# Surrogate-model predictions for real and hypothetical materials (not simulated directly)

Calculations on YZrIn$_{12}$Ni$_{8}$ in #121 with ML-r²SCAN yield an enthalpy of formation of -0.28 eV/atom.
With ML-r²SCAN, we obtain for LuSeS in #2 a direction-averaged phonon thermal conductivity of the isotopically pure crystal at 300 K from the Boltzmann transport equation with r2SCAN of 2.65 W m⁻¹ K⁻¹.